Rough figures, taken from calculations and perturbed at random.

This section concerns Ge on Al's site next to Sc on Al's site in wurtzite AlN (P63mc), whose binding energy (positive if they attract) (Ge_Al(+1) + Sc_Al(0) → Ge_Al–Sc_Al(+1)) in approximate HSE06 hybrid DFT is -0.1 eV.
For the binding energy (positive if they attract) (La_Hf(0) + Sc_Hf(0) → La_Hf–Sc_Hf(0)) for the lanthanum–scandium complex (La_Hf–Sc_Hf) in monoclinic HfO2 (remark: the host may rearrange around La_Hf–Sc_Hf(0)), the approximate HSE06 hybrid DFT value is about 1.74 eV.
Using approximate HSE06 hybrid DFT, we find that the binding energy (positive if they attract) (Fermi level at the conduction band's bottom) for La on Sr's site next to Na on Sr's site in tetragonal SrTiO3 (I4/mcm) (remark: sensitive to the host's soft mode; the perfect host can distort, which the reference lacks) is -0.4 eV.
Approximate r2SCAN meta-GGA | the germanium–molybdenum complex (Ge_In–Mo_In) in cubic In2O3 | binding energy (positive if they attract) (Ge_In(+1) + Mo_In(+3) → Ge_In–Mo_In(+4)) | -0.69 eV
In the case of the hafnium–sodium complex (Hf_Si–Na_i) in alpha-quartz SiO2 (P3221, no. 154), the binding energy (positive if they attract) (Hf_Si(0) + Na_i(+1) → Hf_Si–Na_i(+1)) from approximate PBE0 is 0.10 eV.
Method: approximate HSE06 hybrid DFT; property: binding energy (positive if they attract) (Mg_Ga(-1) + Ga_i(+3) → Mg_Ga–Ga_i(+2)); structure: the magnesium–gallium complex (Mg_Ga–Ga_i) in monoclinic Ga2O3; value: about 1.49 eV.
